Properties predicted by machine learning for possibly hypothetical materials (not calculations)

With an ML model of a dielectric-dependent hybrid + SOC, we obtain for the interface of SrSn0.25Ti0.75O3 with LaScO3, strained to Ca0.5Pb0.5HfO3 (001) (remark: this method failed a lab check) a VBM of the first layer relative to the second layer of 0.15 eV.
With an ML model of a dielectric-dependent hybrid + SOC, we obtain for the interface of β-Al1.5Ga0.5O3 with β-Al1.25In0.25Ga0.5O3, strained to β-AlIn0.5Ga0.5O3 (001) (remark: this method failed a lab check) a VBM of the first layer relative to the second layer of -0.05 eV.
With an ML model of a dielectric-dependent hybrid + SOC, we obtain for the interface of β-Al0.75In0.5Sc0.75O3 with β-Al0.5In0.25Ga1.25O3, strained to β-Ga2O3 (010) (remark: this method failed a lab check) a VBM of the first layer relative to the second layer of -0.13 eV.
With an ML model of a dielectric-dependent hybrid + SOC, we obtain for the interface of β-Al0.25Ga1.75O3 with β-Ga2O3, strained to β-Al0.75Ga1.25O3 (001) (remark: this method failed a lab check) a VBM of the first layer relative to the second layer of -0.01 eV.
With an ML model of a dielectric-dependent hybrid + SOC, we obtain for the interface of Y0.5Bi0.5Ga0.25Lu0.75O3 with AgTaO3, strained to NdGaO3 (001) (remark: this method failed a lab check) a VBM of the first layer relative to the second layer of 0.56 eV.
Calculations on the interface of SrZr0.5Ti0.5O3 with K0.5Ag0.5NbO3, strained to KNb0.5Sb0.5O3 (001) with an ML model of a dielectric-dependent hybrid + SOC (remark: this method failed a lab check) yield a VBM of the first layer relative to the second layer of -0.56 eV.
Calculations on the interface of β-Al1.25In0.25Ga0.5O3 with β-Al1.5In0.25Ga0.25O3, strained to β-AlGaO3 (−201) with an ML model of a dielectric-dependent hybrid + SOC (remark: this method failed a lab check) yield a VBM of the first layer relative to the second layer of 0.07 eV.
Calculations on the interface of KSbO3 with CaHf0.5Ti0.5O3, strained to KNbO3 (001) with an ML model of a dielectric-dependent hybrid + SOC (remark: this method failed a lab check) yield a VBM of the first layer relative to the second layer of -0.27 eV.
With an ML model of a dielectric-dependent hybrid + SOC, we obtain for the interface of β-AlGaO3 with β-Al1.5In0.5O3, strained to β-Al1.25Ga0.75O3 (001) (remark: this method failed a lab check) a VBM of the first layer relative to the second layer of 0.02 eV.
Calculations on the interface of LaAl0.5Sc0.5O3 with Ba0.5Ca0.5TiO3, strained to KTaO3 (001) with an ML model of a dielectric-dependent hybrid + SOC (remark: this method failed a lab check) yield a VBM of the first layer relative to the second layer of -0.24 eV.
With an ML model of a dielectric-dependent hybrid + SOC, we obtain for the interface of CaTiO3 with CaSnO3, strained to BaSn0.25Ti0.75O3 (001) (remark: this method failed a lab check) a VBM of the first layer relative to the second layer of 0.93 eV.
Calculations on the interface of β-Al0.5Ga1.5O3 with β-Al1.25Ga0.75O3, strained to β-Ga2O3 (−201) with an ML model of a dielectric-dependent hybrid + SOC (remark: this method failed a lab check) yield a VBM of the first layer relative to the second layer of 0.25 eV.